Estimates, from a fitted model

# ML-estimated E_g [electron volts]; ML-estimated formation enthalpy [eV atom⁻¹]; ML-estimated total thermal conductivity [W/(m K)]; ML-estimated bulk modulus [GPa]
AgPH₄C₂O₆ = 3.95, -1.13, 1.16, 25
Bi₂Te₂.₂₉Se₀.₇₁ = 0.23, -0.19, 1.08, 38
GeO₃V = 1.60, -2.18, 6.9, 140
Cu0.0134Ba0.6566Nd0.22TiO3 = 3.22, -3.46, 1.68, 130
FeO₉Se₃Y = 2.74, -1.66, 2.09, 50
Cu₃Mo₂O₁₁S = 2.00, -1.49, 1.78, 61
BaH₉Mn [No. 194] = 2.60, -0.18, 2.27, 27
GeS0.24Se0.76 = 1.26, -0.30, 1.40, 37
Zn₀.₇₄Ni₀.₂₆O = 3.42, -1.63, 7.9, 170
NaZn₀.₈Sn₁.₂O₄ = 3.44, -1.93, 4.48, 120
GeTe₃Tl₄ = 0.35, -0.26, 0.472, 27
Na2Ho2SnO6 = 4.51, -2.85, 2.08, 100
Ba₁.₉Sr₀.₁CoSi₂O₇ = 4.03, -3.01, 2.16, 90
Sn0.94Ge0.06Se2 = 1.21, -0.41, 3.41, 32
AlSe₀.₅Te₀.₅ = 2.10, -0.72, 7.6, 29
GaAs2 = 0.91, -0.28, 5.4, 53
CsS₃YZn = 3.32, -1.80, 1.31, 31
H4Pb3Si4N4O4 = 3.21, -1.25, 2.82, 54
Ba₀.₉₅Na₀.₀₅MoO₄ = 4.40, -2.65, 3.21, 56
Cu₁.₈Te₀.₈Se₀.₂ = 0.98, -0.14, 2.19, 74
RbFe₁.₆Co₀.₄Se₃ = 0.53, -0.72, 1.63, 22
MgCd5O6 = 2.68, -1.60, 4.61, 150
Cr₀.₀₆₇Ir₀.₆₀₃S₂ = 1.33, -0.48, 7.5, 90
Cs₂In₀.₉₈Ga₀.₀₂AgBr₆ = 2.30, -1.40, 0.51, 25
rubidium tetrachloroplatinate (Rb₂PtCl₄) = 2.16, -1.58, 0.91, 13
Cu₁.₇₄Zn₀.₂₆O = 2.00, -0.69, 2.38, 110
Nb₀.₉₇Bi₀.₉₅O₀.₀₈S₃ = 0.57, -0.81, 0.89, 56
Ge₂Ru = 0.36, -0.27, 6.1, 170
Na₃Ga₀.₁In₀.₉Se₃ = 2.50, -1.10, 1.01, 23
AgGa₃K₂Se₆ = 1.94, -0.91, 0.71, 28
F₂FeK₂O₁₄ = 2.40, -0.67, 1.32, 16
Na₀.₉K₀.₁F = 10.74, -2.98, 7.2, 46